Estimates, from a fitted model

Columns: ML-estimated phononic thermal conductivity [W/(m K)]; ML-estimated Debye temperature [K]; ML-estimated incompressibility [gigapascals]
EuSnSb (P6_3/mmc) = 1.53 184 36
Na2GaP2 = 1.67 312 35
NaNi0.04Fe0.96As = 3.74 281 52
Sb2Ge0.21Te0.79Ru = 1.38 252 90
BeSiAs2 (I-42d) = 74 456 90
RuSb2C = 6.7 302 130
Na0.94Rb0.06Li2Sb = 1.94 310 27
ZnAg2GeTe4 = 0.85 177 42
Ba0.92Fe3.8Ru0.2Sb12.04 = 1.79 291 90
La0.534Ce0.356Fe4Sb12.02 = 1.37 305 90
Ti5Ni0.4Sb2.6 = 4.54 332 110
Si0.98CoGe0.02 = 9.1 620 210
RhGaS = 10.3 350 130
MgCo0.12Ni0.88Sb (F-43m) = 3.26 340 90
Ge0.99Ti0.0188Pt0.0012Te = 1.71 215 36
NiZn2Te3 = 3.46 210 48
Co0.94Nb0.8Ru0.06Sb = 3.26 352 150
SrSb2Te = 0.96 186 36
Ir0.603C0.067Se2 = 4.67 235 71
Co7Ni2S8 = 11.5 409 110
CoSi0.94Ge0.06 (P2_13) = 7.9 610 200
Eu3Si4Sb6 = 2.32 212 43
Sr3Cr3InSb9 = 1.14 184 48
ZrAlRu2 = 11.2 414 210
TlAlTe2 = 0.52 153 23
Li3Mo2P9 (P63/m) = 5.3 454 75
GeBi3InSe7 = 0.54 176 42
Ce0.91Fe4Sb4.788P7.182 = 4.69 464 120
Ag2HgGeTe4 = 0.400 151 42
Sr2AlPt2 = 2.08 222 77
InScTe3 = 1.28 172 27
Hf2NiP = 11.6 336 170